Surrogate-model predictions

crystal & theory & remark & work of separation [J/m²] \\
\hline
tungsten(110) (Im-3m)/tin selenide (111) (Cmcm) & ML-r2SCAN+rVV10 & this method failed a lab check: work of separation & 2.83 \\
Co2MnAl(100) (Fm-3m)/palladium(110) (Fm-3m) & ML-r2SCAN+rVV10 & - & 4.73 \\
Fm-3m Pt(111) on Pnnm FeAs2(101) & ML-r2SCAN+rVV10 & this method failed a lab check: work of separation & 3.13 \\
palladium(111) (Fm-3m)/Ta2AlC(0001) (P6_3/mmc) & ML-r2SCAN+rVV10 & - & 5.63 \\
lanthanum oxyorthosilicate (−101) covered by calcium(001) & ML-r2SCAN+rVV10 & this method failed a lab check: a work of adhesion's change between two substrates & 0.91 \\
RbTmS2(0001) (R-3m)/yttrium disilicate (110) (C2/m) & ML-r2SCAN+rVV10 & - & 0.26 \\
W(110) on Li-ended LiAlO2(101) (γ-LiAlO2 structure) & ML-r2SCAN+rVV10 & this method failed a lab check: a work of adhesion's change between two substrates & 0.92 \\
SmRh(110) (Pm-3m)/tantalum nitride (10-11) (P-6m2) & ML-r2SCAN+rVV10 & - & 3.5 \\
Ti(0001) on NiGe(011) (MnP structure) & ML-r2SCAN+rVV10 & this method has passed no lab check, and failed one on pairs that react & 3.8 \\
Cmcm VB(111) on I4/mmm Sr2ZnN2(110) & ML-r2SCAN+rVV10 & this method failed a lab check: work of separation & 1.88 \\
KLaTe2(0001) (R-3m)/silver bromide (111) (Fm-3m) & ML-r2SCAN+rVV10 & - & 0.35 \\
yttrium phosphide (100) (Fm-3m)/cadmium sulfide (10-10) (P6_3mc) & ML-r2SCAN+rVV10 & this method failed a lab check: work of separation & 0.79 \\
nickel(111) (Fm-3m)/iridium(100) (Fm-3m) & ML-r2SCAN+rVV10 & - & 5.21 \\
lithium gallate (010) covered by cerium(001) & ML-r2SCAN+rVV10 & this method failed a lab check: a work of adhesion's change between two substrates & 2.36 \\
SrCu2O2(100) (I4_1/amd)/gallium nitride (10-10) (P6_3mc) & ML-r2SCAN+rVV10 & - & 1.66 \\
Cu3Au(110) (Pm-3m)/magnesium bromide (0001) (P-3m1) & ML-r2SCAN+rVV10 & this method failed a lab check: work of separation & 0.34 \\
sodium bromide (100) (Fm-3m)/AlInP2(100) (P-4m2) [zincblende (110)] & ML-r2SCAN+rVV10 & - & 0.25 \\
potassium(110) (Im-3m)/LaCuO2(01-12) (R-3m) & ML-r2SCAN+rVV10 & this method failed a lab check: work of separation & 0.46 \\
Zr-terminated strontium zirconate (010) covered by copper(111) & ML-r2SCAN+rVV10 & this method failed a lab check: a work of adhesion's change between two substrates & 1.15 \\
iridium oxide (101) (P4_2/mnm)/germanium monosulfide (100) (Pnma) & ML-r2SCAN+rVV10 & this method failed a lab check: work of separation & 1.2 \\
aluminum diboride (0001) (P6/mmm)/palladium diantimonide (111) (Pa-3) & ML-r2SCAN+rVV10 & - & 2.81 \\
pentamolybdenum trisilicide (101) (I4/mcm)/platinum(111) (Fm-3m) & ML-r2SCAN+rVV10 & - & 4.92 \\
erbium arsenide (100) (Fm-3m)/barium telluride (100) (Fm-3m) & ML-r2SCAN+rVV10 & this method failed a lab check: work of separation & 0.48 \\
titanium cobalt antimonide (110) (F-43m)/indium monosulfide (100) (Pnnm) & ML-r2SCAN+rVV10 & - & 1.74 \\
Nb3Pt(100) (Pm-3n)/YAg(100) (Pm-3m) & ML-r2SCAN+rVV10 & - & 3.51 \\
trinickel silicide (110) (Pm-3m)/gold(110) (Fm-3m) & ML-r2SCAN+rVV10 & - & 3.45 \\
calcium stannate (01-12) (R-3)/thallium fluoride (001) (Pbcm) & ML-r2SCAN+rVV10 & - & 1.23 \\
Pm-3m BaNbO3(111) on P63/mmc Pt2Si3(0001) & ML-r2SCAN+rVV10 & - & 2.59 \\
thorium monotelluride (110) (Pm-3m)/tetrairon nitride (111) (Pm-3m) & ML-r2SCAN+rVV10 & - & 2.71 \\
F-43m CdSe(110) on Cc Cu2SiS3(010) & ML-r2SCAN+rVV10 & - & 0.34 \\
Ga(010) on In2O3(11−20) (corundum structure) & ML-r2SCAN+rVV10 & this method failed a lab check: a work of adhesion's change between two substrates & 1.65 \\
P-3m1 SnSe2(0001) on P63/mmc BaAgP(0001) & ML-r2SCAN+rVV10 & - & 0.77 \\